Machine-learning estimates for real and hypothetical materials:

[ML-DFT-r2SCAN] Zr3TiBe6B2O17 (P2_1), Ti–Zr antisite pair, charge: 0: formation energy of a close antisite pair = 0.02 eV
[ML-DFT-r2SCAN] Zn3Pt (Pm-3n), Pt and Zn on each other's sites, charge: 0: formation energy of a close antisite pair = 0.96 eV
[ML-DFT-r2SCAN] CaPt2Dy2 (I4/mmm), Pt–Dy antisite pair, charge: 0: formation energy of a close antisite pair = 3.72 eV
[ML-DFT-r2SCAN] Nb7YSi8 (P-1), Nb–Y antisite pair, charge: 0: formation energy of a close antisite pair = 1.33 eV
[ML-DFT-r2SCAN] Ba2Al4W5 (P4), Al–Ba antisite pair, charge: 0: formation energy of a close antisite pair = 3.16 eV
[ML-DFT-r2SCAN] Sm3CaHo4 (Pmn2_1), Ca–Sm antisite pair, charge: 0: formation energy of a close antisite pair = -0.05 eV
[ML-r2SCAN+rVV10] ZrSnO3 (R-3), Sn–Zr antisite pair, charge: 0: formation energy of a close antisite pair = 3.22 eV
[ML-r2SCAN+rVV10] Ba4In2Te2S5 (P4/mbm), Ba and In on each other's sites, charge: 0: formation energy of a close antisite pair = 3.48 eV
[ML-r2SCAN+rVV10] bismuth sulfide (Pnma), Bi–S antisite pair, charge: 0: formation energy of a close antisite pair = 3.03 eV
[ML-r2SCAN+U] SrLaFeVO6 (Pc), Fe–V antisite pair, charge: 0: formation energy of a close antisite pair = 0.05 eV
[ML-DFT-r2SCAN] RhPd7 (R-3m), Rh and Pd on each other's sites, charge: 0: formation energy of a close antisite pair = -0.03 eV
[ML-DFT-r2SCAN] SnIrO4 (I41md), Ir and Sn on each other's sites, charge: 0: formation energy of a close antisite pair = -0.05 eV